* ZnGa₄HgSe₆ (Pmma): ML-r²SCAN effective mass (holes) 0.6 m_e
* NdVS₃ (Pnma): ML-r²SCAN+U and HSE06 high-frequency dielectric constant ε∞ 9
* H₂₃C₁₅SN₆O₄F₇ (Pm), at 300 K: ML-r²SCAN+rVV10 isotope-pure lattice thermal conductivity (LTC) 1.3 W/m·K
* PuBr2F (Cm): ML-r²SCAN+rVV10 electron effective mass m* 19 m_e
* CdTe (100)/monoclinic BiVO₄ (111̄) interface, coincidence cell 4: ML-r²SCAN+rVV10 (remark: this method failed a lab check) work of separation (WoS) 0.4 J m⁻²
* LaSc₀.₂₅Al₀.₇₅O₃/Pb₀.₅Sr₀.₅TiO₃ heterojunction on Sr₀.₅Pb₀.₅TiO₃(001): an ML model of a dielectric-dependent hybrid + SOC (remark: this method failed a lab check) valence band offset (LaAl₀.₇₅Sc₀.₂₅O₃ relative to Sr₀.₅Pb₀.₅TiO₃) -1.1 eV
* Ta3Se4 (P63/m): ML-r²SCAN bulk resistivity at room temperature 264 μΩ·cm
* Y₂PtSe (R3̄m), (0001) face: ML-r²SCAN E_vac − EF 4.5 eV
* LiMgAlO3 (Imm2), S on O's site: ML-r²SCAN (remark: further charges may be stable) E(+/0) - E_VBM 1.3 eV
* amorphous Al70Si17Ca13 oxide: ML-r²SCAN+rVV10 (remark: a learned potential made the glass) mass per unit volume 2.9 g/cm^3
* RhAl₃ (Cmcm): ML-r²SCAN+rVV10 predicted energy band gap 0.0 eV
* La₃Nb₃Bi₂P₂O₂ (R3m): ML-r²SCAN+rVV10 bare plasma frequency ωpl 1.9 eV
* NdCrOS2 (C2/m), (301) surface: ML-r²SCAN surface energy γ 1.0 J m⁻²
* KZn(SO₄)F (P1): ML-r²SCAN+rVV10 predicted energy band gap 5.3 eV
* amorphous Hf48Fe42Ti7Ge3 oxide: ML-r²SCAN (remark: a learned potential made the glass) static dielectric constant ε0 18
* bilayer Li3TeO3(OH): ML-r²SCAN+rVV10 (remark: this method failed a lab check) reversible work of separation per unit interface area 0.29 J m⁻²
* MnSbSe₂F (Pnma), at 300 K: ML-r²SCAN+rVV10 isotope-pure lattice thermal conductivity (LTC) 1.4 W/m·K
* Al₂VO₃(PO₄) (Cm): ML-r²SCAN+U ΔEf -2.9 eV per atom
* Ti₂NiCo (Fm3̄m), (111) face: ML-r²SCAN E_vac − EF 3.5 eV
* HfSn3 (I4/mmm): ML-PBEsol + SOC bulk resistivity at room temperature 23 μΩ·cm
* film of Pd₃P on CdTe (110): ML-r²SCAN interface energy 0.6 J m⁻²
* DyYMnTe₄ (Cmc2₁), at 300 K: ML-r²SCAN+rVV10 isotope-pure lattice thermal conductivity (LTC) 1.3 W/m·K
* amorphous Se₃₈Ge₃₆Te₂₂Si₄: ML-r²SCAN+rVV10 (remark: a learned potential made the glass) mass per unit volume 4.7 g/cm^3
* GeRh₂Se₄ (C2/m), neutral Se-site vacancy, Se-rich: ML-r²SCAN+rVV10 energy of formation 1.9 eV